Predictions of a model fitted to DFT for possibly hypothetical materials:

* VIr₃/Si(111) interface: ML-r2SCAN with HSE06 band edges (remark: this method failed a lab check) n-type Schottky barrier 0.72 eV
* NbO/AlN(0001) interface: ML-r2SCAN with HSE06 band edges (remark: this method failed a lab check) n-type Schottky barrier 2.08 eV
* TiB on β-Ga2O3(001): ML-r2SCAN with HSE06 band edges (remark: this method failed a lab check) n-type Schottky barrier -0.10 eV
* TaNi₂/InGaAs₂(001) interface: ML-r2SCAN with HSE06 band edges (remark: this method failed a lab check) n-type Schottky barrier 0.00 eV
* TaPd₃/Si(111) interface, with interfacial Sc: ML-r2SCAN with HSE06 band edges (remark: this method failed a lab check) n-type Schottky barrier 0.47 eV
* ScNi2 on 4H-SiC(000-1): ML-r2SCAN with HSE06 band edges (remark: this method failed a lab check) n-type Schottky barrier 1.19 eV
* Sc₅Si₃/diamond(110) interface: ML-r2SCAN with HSE06 band edges (remark: this method failed a lab check) n-type Schottky barrier 4.27 eV
* TiSb/H-terminated diamond(100) interface: ML-r2SCAN with HSE06 band edges (remark: this method failed a lab check) n-type Schottky barrier 4.91 eV
* Pd5In3 on Ge(111): ML-r2SCAN with HSE06 band edges (remark: this method failed a lab check) n-type Schottky barrier 0.65 eV
* Pt₃Si/ZnSe(001) interface: ML-r2SCAN with HSE06 band edges (remark: this method failed a lab check) n-type Schottky barrier 1.25 eV
* Ti₃Au/AlGaN₂(0001) interface: ML-r2SCAN with HSE06 band edges (remark: this method failed a lab check) n-type Schottky barrier 0.76 eV
* TiAl₂/diamond(111) interface: ML-r2SCAN with HSE06 band edges (remark: this method failed a lab check) n-type Schottky barrier 4.07 eV
* La₅Si₃/AlGaN₂(10-10) interface: ML-r2SCAN with HSE06 band edges (remark: this method failed a lab check) n-type Schottky barrier 1.71 eV
* ScB2 on F-terminated diamond(111): ML-r2SCAN with HSE06 band edges (remark: this method failed a lab check) n-type Schottky barrier 1.08 eV
* Nb₅Si₃/Ge(111) interface: ML-r2SCAN with HSE06 band edges (remark: this method failed a lab check) n-type Schottky barrier 0.55 eV
* ErZn₁₂/InAlAs₂(001) interface: ML-r2SCAN with HSE06 band edges (remark: this method failed a lab check; 4f levels left out) n-type Schottky barrier 0.44 eV
* La₃In/c-BN(001) interface: ML-r2SCAN with HSE06 band edges (remark: this method failed a lab check) n-type Schottky barrier 3.62 eV
* VCoSi on InAlAs2(110): ML-r2SCAN with HSE06 band edges (remark: this method failed a lab check) n-type Schottky barrier 0.45 eV
* ErAu₂/β-Ga₂O₃(-201) interface: ML-r2SCAN with HSE06 band edges (remark: this method failed a lab check; 4f levels left out) n-type Schottky barrier -0.23 eV
* Au₃Cu/diamond(111) interface: ML-r2SCAN with HSE06 band edges (remark: this method failed a lab check) n-type Schottky barrier 4.06 eV
* LaRh₂/ZnSe(110) interface: ML-r2SCAN with HSE06 band edges (remark: this method failed a lab check) n-type Schottky barrier 0.61 eV
* VPt₃/AlGaN₂(000-1) interface: ML-r2SCAN with HSE06 band edges (remark: this method failed a lab check) n-type Schottky barrier 2.30 eV
* Pt₃Te₄/GaN(000-1) interface: ML-r2SCAN with HSE06 band edges (remark: this method failed a lab check) n-type Schottky barrier 2.48 eV
* NiAl on GaSb(110): ML-r2SCAN with HSE06 band edges (remark: this method failed a lab check) n-type Schottky barrier 0.25 eV
* ScZn₁₂/GaN(000-1) interface: ML-r2SCAN with HSE06 band edges (remark: this method failed a lab check) n-type Schottky barrier 1.19 eV
* AuPb₂/AlN(000-1) interface: ML-r2SCAN with HSE06 band edges (remark: this method failed a lab check) n-type Schottky barrier 3.71 eV
* FeB₄/Cd₂SeTe(001) interface: ML-r2SCAN with HSE06 band edges (remark: this method failed a lab check) n-type Schottky barrier 0.01 eV
* CaSi2 on InGaP2(001): ML-r2SCAN with HSE06 band edges (remark: this method failed a lab check) n-type Schottky barrier 0.58 eV
* Co₂Si/ZnO(10-10) interface: ML-r2SCAN with HSE06 band edges (remark: this method failed a lab check) n-type Schottky barrier -0.12 eV
* V/AlGaN₂(10-10) interface: ML-r2SCAN with HSE06 band edges (remark: this method failed a lab check) n-type Schottky barrier 1.44 eV
* WC/ZnS(001) interface: ML-r2SCAN with HSE06 band edges (remark: this method failed a lab check) n-type Schottky barrier 1.18 eV
* Au₃Cu/Ge(111) interface: ML-r2SCAN with HSE06 band edges (remark: this method failed a lab check) n-type Schottky barrier 0.69 eV